Estimates for ideal, clean interfaces

rhombohedral KLaTe2(0001) covered by delafossite PtCoO2(0001) by estimated r2SCAN+rVV10 (remark: this method failed a lab check: work of separation) → work of separation 1.07 J/m²
trigonal TiS2(0001) covered by orthorhombic AgCu2PS4(110) by estimated r2SCAN+rVV10 → work of separation 0.3 J/m²
cubic PdCu3(110) covered by CsCl-type ThTe(110) by estimated r2SCAN+rVV10 → work of separation 3.04 J/m²
Pnma LaGaO3(100) on I4mm BaSrTi2O6(100) [perovskite (110)] by estimated r2SCAN+rVV10 → work of separation 2.76 J/m²
cubic AgBr(100) covered by WC-type MoP(0001) by estimated r2SCAN+rVV10 (remark: this method failed a lab check: work of separation) → work of separation 2.05 J/m²
tetragonal TiGa3(001) covered by fcc Pt(110) by estimated r2SCAN+rVV10 → work of separation 4.85 J/m²
cuprite Cu2O(111) covered by hexagonal Nb2AlC(0001) by estimated r2SCAN+rVV10 (remark: this method failed a lab check: work of separation) → work of separation 4.53 J/m²
tetragonal Y2BiO2(001) covered by tetragonal WB(001) by estimated r2SCAN+rVV10 → work of separation 3.03 J/m²
monoclinic InTaO4(010) covered by C15 YRh2(110) by estimated r2SCAN+rVV10 (remark: this method failed a lab check: work of separation) → work of separation 2.24 J/m²
orthorhombic Ir2Si(001) covered by tetragonal NbAs(001) by estimated r2SCAN+rVV10 → work of separation 4.12 J/m²
Fm-3m LaTe(100) on I41/amd WB(001) by estimated r2SCAN+rVV10 → work of separation 2.1 J/m²
hexagonal Pt2Si3(0001) covered by cubic NiAl(110) by estimated r2SCAN+rVV10 → work of separation 2.69 J/m²